ML estimates for known or invented materials (not calculations):

Formula & Symmetry & Functional & Birefringence in the long-wavelength limit \\
\hline
triclinic CdFeTi2O6 & P1, No. 1 & ML-r²SCAN+U shifted to the HSE06 gap & 0.128 \\
triclinic TiNbSbO6 & P-1, No. 2 & ML-r²SCAN shifted to the HSE06 gap & 0.108 \\
tetragonal CuSb5S8 & P-42m, No. 111 & ML-r²SCAN shifted to the HSE06 gap & 0.38 \\
orthorhombic KCuNpS3 & Cmcm, No. 63 & ML-r²SCAN+rVV10 shifted to the HSE06 gap & 0.42 \\
orthorhombic RbIn2GeCl13 & Fddd, No. 70 & ML-r²SCAN+rVV10 shifted to the HSE06 gap & 0.035 \\
orthorhombic YAlWO6 & Pna21, No. 33 & ML-r²SCAN+U shifted to the HSE06 gap & 0.059 \\
Sr4N2HF & R-3m & ML-r²SCAN shifted to the HSE06 gap & 0.046 \\
monoclinic MgAg2CuF6 & P21/c, No. 14 & ML-r²SCAN shifted to the HSE06 gap & 0.0195 \\
monoclinic Ba2GeTe2S2 & P21/m, No. 11 & ML-r²SCAN+rVV10 shifted to the HSE06 gap & 0.203 \\
MgMn3BiO8 & P1 & ML-r²SCAN+U shifted to the HSE06 gap & 0.179 \\
triclinic C7H6S5 & P-1, No. 2 & ML-r²SCAN+rVV10 shifted to the HSE06 gap & 0.61 \\
monoclinic Rb8CdBi2F18 & P21/m, No. 11 & ML-r²SCAN shifted to the HSE06 gap & 0.0146 \\
monoclinic ZnSnF6 & C2/m, No. 12 & ML-r²SCAN+U shifted to the HSE06 gap & 0.0129 \\
Li3CuF6 & P21/c & ML-r²SCAN shifted to the HSE06 gap & 0.0149 \\
monoclinic CsGdP4O12 & P21/c, No. 14 & ML-r²SCAN shifted to the HSE06 gap & 0.0119 \\
NaH3F4 & R-3c & ML-r²SCAN shifted to the HSE06 gap & 0.047 \\
monoclinic TiPoO4 & P21, No. 4 & ML-r²SCAN+rVV10 shifted to the HSE06 gap & 0.108 \\
CsAg3S2 & P-3m1 & ML-r²SCAN+rVV10 shifted to the HSE06 gap & 0.176 \\
tetragonal K2PaNpO6 & P4/mmm, No. 123 & ML-r²SCAN shifted to the HSE06 gap & 0.0185 \\
CaBi2(O2)(AsO4)2 & Fdd2 & ML-r²SCAN shifted to the HSE06 gap + SOC & 0.071 \\
orthorhombic Ba2In2O5 & Pnma, No. 62 & ML-r²SCAN shifted to the HSE06 gap & 0.035 \\
rhombohedral Li3Ag(NO3)4 & R32, No. 155 & ML-r²SCAN shifted to the HSE06 gap & 0.31 \\
triclinic CuCoHCl3 & P1, No. 1 & ML-r²SCAN+U+rVV10 shifted to the HSE06 gap & 0.123 \\
tetragonal Pb2TcO4 & P42/mbc, No. 135 & ML-r²SCAN shifted to the HSE06 gap & 0.055 \\
orthorhombic BaSr3Lu4Se8F4 & C2221, No. 20 & ML-r²SCAN+rVV10 shifted to the HSE06 gap & 0.099 \\
ZnSi4O9 & P321 & ML-r²SCAN shifted to the HSE06 gap & 0.0110 \\
orthorhombic ZrP2S7 & Fddd, No. 70 & ML-r²SCAN+rVV10 shifted to the HSE06 gap & 0.158 \\
orthorhombic SrCaBeP2 & Cmc21, No. 36 & ML-r²SCAN+rVV10 shifted to the HSE06 gap & 0.077 \\
monoclinic Sr2MgUS6 & P21/c, No. 14 & ML-r²SCAN+rVV10 shifted to the HSE06 gap & 0.0175 \\
rhombohedral Sr6Ho2Sc4O15 & R-3m, No. 166 & ML-r²SCAN shifted to the HSE06 gap & 0.035 \\
tetragonal LiAuF4 & I4/mcm, No. 140 & ML-r²SCAN shifted to the HSE06 gap & 0.136 \\
orthorhombic MgTiSb2O8 & Cmmm, No. 65 & ML-r²SCAN shifted to the HSE06 gap & 0.160 \\